Machine-learning estimates, not calculations

Calculations on Pm3̄m TmIn₃(100) covered by Pm3̄m RuAl(100) with ML-r2SCAN+rVV10 yield a work of interfacial separation of 4.2 J/m2.
Calculations on C2/m NbTe₂(201̄) covered by P6₃/mmc TaS₂(0001) with ML-r2SCAN+rVV10 yield a work of interfacial separation of 0.3 J/m2.
With ML-r2SCAN+rVV10, we obtain for Fm-3m BaSe(100) on R-3m NaScO2(10-14) a work of interfacial separation of 0.4 J/m2.
Calculations on Pb(111)/MgTiO₃(0001) (ilmenite type) with ML-r2SCAN+rVV10 (remark: this method failed a lab check: a work of adhesion's change between two substrates) yield a work of separation (WoS) of 0.5 J/m2.
Calculations on Pmmn Cu₃Sn(021) covered by P6̄m2 WN(101̄0) with ML-r2SCAN+rVV10 yield a work of interfacial separation of 1.1 J/m2.
With ML-r2SCAN+rVV10, we obtain for P4/nmm CuMnAs(001) covered by Fm3̄m Ca(110) a work of interfacial separation of 2.5 J/m2.
With ML-r2SCAN+rVV10, we obtain for P4₂/mnm TiO₂(101) covered by I4̄2d CuInSe₂(101) a work of interfacial separation of 0.4 J/m2.
With ML-r2SCAN+rVV10, we obtain for Fm3̄m Rh(100) covered by Pm3̄m SmRh(100) a work of interfacial separation of 4.6 J/m2.